Surrogate-model predictions

Task: estimate the estimated HSE06 result for the P_C-V_C complex in 4H-SiC (remark: shallow levels aren't counted).
Answer: ε(+3/+1) measured down from the conduction band edge 2.05 eV